# Properties predicted by machine learning for materials that may not exist

[ML-r2SCAN meta-GGA] LuP2O2N3 [P21/c, No. 14], (1 0 -1) surface: VBM depth below vacuum = 5.9 eV
[ML-r²SCAN+rVV10] SiSe [P2221], (510) surface: VBM depth below vacuum = 5.2 eV
[ML-r2SCAN meta-GGA] LuMnGe2O7 [P21/c, No. 14], (0 0 1) surface: VBM depth below vacuum = 6.4 eV
[ML-r²SCAN+rVV10] LiInTi2O6 [Pbca, No. 61], (2 1 0) surface: VBM depth below vacuum = 7.1 eV
[ML-r²SCAN+rVV10] Ba4Mo3S7 [Fm-3m, No. 225], (1 0 0) surface: VBM depth below vacuum = 3.2 eV
[ML-r2SCAN meta-GGA] B6WO12 [R-3, No. 148], (10-14) surface: VBM depth below vacuum = 7.8 eV
[ML-r²SCAN+rVV10] K2SbCl5 [C2, No. 5], (0 0 1) surface: VBM depth below vacuum = 6.2 eV
[ML-r2SCAN meta-GGA] CaHf2Ti3O11 [Cm, No. 8], (1 1 2) surface: VBM depth below vacuum = 7.0 eV